an ML model of a learned potential predicts that amorphous Si90Mg10 oxide has a ρ of 2.23 g/cm3.

ML-r²SCAN with HSE06's shift predicts that glassy silicon lanthanum magnesium oxide (La/(Si+La+Mg) = 0.34, Mg/(Si+La+Mg) = 0.23) (remark: a learned potential made the glass; this method failed a lab check) has a predicted Tauc optical gap of 6.31 eV.

ML-DFT (r2SCAN) gives a (001)-oriented surface of Ta3Se [P4/nmm] a surface formation energy of 0.14 J/m2.

ML-DFT (r2SCAN) predicts that the (001) surface of BaAg2GaGe [P4/nmm] has a surface formation energy of 0.81 J/m2.

ML-DFT (r2SCAN) predicts that a dilute Ag solute in Ir [Fm-3m] has a heat of solution ΔH_sol from the pure element of 1.61 eV.

ML-r²SCAN+rVV10 with HSE06 band edges gives P4/mbm Mo3B2(201) on F-43m ZnS(110) (remark: this method failed a lab check) a Φ_Bn of 1.03 eV.

ML-r²SCAN+rVV10 predicts that glassy titanium niobium tantalum oxide (Nb/(Ti+Nb+Ta) = 0.18, Ta/(Ti+Nb+Ta) = 0.13) (remark: a learned potential made the glass) has a ρ of 4.69 g/cm3.

ML-r²SCAN with HSE06 band edges predicts that a VPt3/AlSb(001) Schottky contact (remark: this method failed a lab check) has a Φ_Bn of 1.07 eV.

ML-r²SCAN+rVV10 predicts that the BaO-terminated BaZrO3(001)–Bi(0001) interface (remark: this method failed a lab check) has a work of separation of 0.32 J/m2.

ML-DFT (r2SCAN) gives AcSi7P10 [P1] an orientation-averaged linear expansion coefficient α(300 K) of 6.8 ×10⁻⁶ K⁻¹.

ML-r²SCAN+U predicts that Ti2CeRb4Br12 [P2_1/c] has an enthalpy of formation of -1.89 eV per atom.

ML-DFT (r2SCAN) gives Fe8Ga3LiH5 [C2/m] a shear modulus of elasticity of 58 GPa.

ML-DFT (r2SCAN) gives Pd32Ga21Al3Dy16 [C2] a plasma energy of 2.47 eV.

ML-r²SCAN+rVV10 with HSE06 band edges gives a V(Rb) center in CdRbSb [P4/nmm] (under the most favorable growth conditions for the defect) (remark: further charges may be stable) a ΔH_f (E_F = E_VBM + E_g/2) of 0.49 eV.

ML-r²SCAN+rVV10 gives monolayer SnSe on TaC(100) an unrelaxed W_sep of 0.85 J/m2.

ML-DFT (r2SCAN) gives a neutral V(Pd) center in SnPd4Sb12 [Im-3] (Pd-rich conditions) an E_form of 1.71 eV.

ML-DFT (r2SCAN) predicts that Ir4Ca2Ge3As [P-4m2] has an enthalpy of formation of -0.68 eV per atom.

ML-DFT (r2SCAN) predicts that Au3CaBa5 [P2/m] has an electron-phonon resistivity at 300 K of 100 uOhm cm.

ML-HSE06 + spin-orbit coupling predicts that a Si0.03125Ge0.875Sn0.09375/Si0.96875Ge0.03125 heterostructure, coherently strained to (001)-oriented Si (remark: this method failed a lab check) has a VBM of Si0.03125Ge0.875Sn0.09375 relative to Si0.96875Ge0.03125 of 1.19 eV.

ML-RPBE gives a (001)-oriented surface of InLa3Ge [Fmm2] a DFT (RPBE) adsorption energy for Cl* of -2.71 eV.

ML-RPBE gives a (0001)-oriented surface of BeAgTi3Y [R3m] a DFT (RPBE) adsorption energy for C* of 0.93 eV.

ML-r²SCAN+rVV10 predicts that a (110)-oriented surface of Ca2BaS3 [Immm] has a surface formation energy of 0.57 J/m2.

ML-hybrid DFT (HSE06) gives TaAgPt2 [R-3m] a predicted band gap E_g of 0.00 eV.

ML-r²SCAN+rVV10 with HSE06 band edges predicts that hexagonal Ti(0001) on hexagonal BaAgSb(0001) (remark: this method failed a lab check) has a Φ_Bn of 0.82 eV.